Note: every value here is a machine-learned estimate of the named method's result; none was calculated or measured. Some random noise has been added.

Based on ML-estimated r2SCAN+rVV10, the work of separation (relaxed separated slabs minus the joined interface, per unit area, with the impurity on its preferred side) for W(110) on WO2(111) (tugarinovite structure) with 3.6e14 atoms/cm² of Al where the two meet (remark: this method has passed no lab check, and failed one on pairs that react) is estimated at 2.2 J/m².
The ML-estimated r2SCAN prediction for the relaxed separation work (lower of the values for leaving the impurity on the film or on the substrate) of Al2O3(100) (β-gallia structure) coated with Sn(100), with F at an areal density of 4.1 nm^-2 at the boundary (remark: not checked against measurements) is 0.23 J/m2.
For reference, the ML-estimated HSE06 pair binding strength (energy by which the neutral pair lies below its separate neutral constituents) for Sb substituting for Ge next to one C atom in an interstitial position in SiGe (F-43m) is about 1.3 eV.
Entry for Hf-ended aluminium diboride-type HfB2(0001) coated with La(111), with 3.9e14 S atoms per square centimetre at the boundary (remark: not checked against measurements): ML-estimated r2SCAN relaxed work of separation = 2.2 J/m².
Using ML-estimated r2SCAN+rVV10, we find that the relaxed separation work (lower of the values for leaving the impurity on the film or on the substrate) for the Co(0001)/B-type pentoxide-type Ta2O5(100) junction incorporating B at a dose of 1.1e15 cm^-2 (remark: this method failed a lab check: a work of adhesion's change between two substrates) is 1.4 J/m2.
For reference, the ML-estimated r2SCAN segregation energy per dopant atom for P on the Si sublattice sitting between the Cr3Si film and the SiGe(110) surface (remark: an idealized interface) is -1.1 eV.
The predicted neutral-pair binding energy (positive when the pair is more stable than its separate neutral parts) for a complex of Pt on the Ga sublattice and Pt at a site normally held by Ga at nearest-neighbour separation in zinc-blende GaSb, using ML-estimated HSE06, is 0.1 eV.
Going by ML-estimated HSE06, the binding energy (cost of moving the two defects far apart, all species neutral) for a complex of vanadium substituting for Ge and one O atom in place of a host Si atom at nearest-neighbour separation in SiGe, ordered as zinc blende (the real alloy is random) should be about 2.6 eV.
As for Sb(0001)/C54-type TiSi2(111) with 9.8 atoms/nm² of S between film and substrate (remark: this method has passed no lab check, and failed one on pairs that react), the work of adhesion (energy per area to part the interface into relaxed surfaces, leaving the impurity where the energy is lower) with ML-estimated r2SCAN+rVV10 comes out at 0.75 J/m2.
In this work, the work of separation (relaxed, with the impurity staying on whichever surface gives the lower energy) for the Cu(001)-on-TaSi2(0001) (C40 structure) interface carrying O at 9.3 atoms per nm² (remark: not checked against measurements) at the ML-estimated r2SCAN level is 0.8 J/m2.
The value we adopt for the ML-estimated r2SCAN segregation energy (dopant energy at the best interface site minus that inside the semiconductor) of Cr at an interstitial site at the plane of contact between TaMoN and Si(001) (remark: an idealized interface) is -2.81 eV.
Entry for Mo at an interstitial site at the plane of contact between Er and SiGe(001) (remark: an idealized interface): ML-estimated r2SCAN best-site segregation energy = about -1.9 eV.
